Calculated results with some random noise added

| Crystal | Space group | System | Method | Remark | Result |
|---|---|---|---|---|---|
| β-Ga2O3 | - | single Sn atom replacing Ga with Mg at a site normally held by Ga as its nearest neighbour | approximate HSE06 | - | binding energy of the neutral pair 3.65 eV |
| zinc-blende GaAs | - | nearest-neighbour configuration of the S-on-As substitution and a single As vacancy | approximate HSE06 | S_As–v_As can rearrange into a lower defect; v_As can rearrange into a lower defect | fixed-charge binding energy for S_As(+1) + v_As(+1) → S_As–v_As(+2) -0.15 eV |
| monoclinic ZrO2 | - | nearest-neighbour configuration of the V_O defect and substitutional Cl on the O site | approximate HSE06 | Cl_O–v_O(+5) may not be converged; the host may rearrange around Cl_O(+3) | complex binding energy for total charge +5 -0.25 eV |
| 4H-SiC | - | N_C-V_Si pair | approximate HSE06 | N_C–v_Si can rearrange into a lower defect; v_Si can rearrange into a lower defect | defect-pair binding energy for N_C(+1) + v_Si(-1) → N_C–v_Si(0) 1.72 eV |
| baddeleyite-type HfO2 | - | H interstitial with an empty O lattice site as its nearest neighbour | approximate HSE06 | - | binding energy (positive if they attract) (v_O(-1) + H_i(-1) → v_O–H_i(-2)) 0.6 eV |
| wurtzite GaN | - | B on the Ga sublattice and Ca at a site normally held by Ga side by side | approximate HSE06 | - | binding energy (positive if they attract) (Fermi level at mid-gap) 0.44 eV |
| diamond cubic Si | Fd-3m | nearest-neighbor pair of a chlorine interstitial and a selenium atom occupying a silicon site | approximate HSE06 | - | binding energy with pair and constituents neutral 1.44 eV |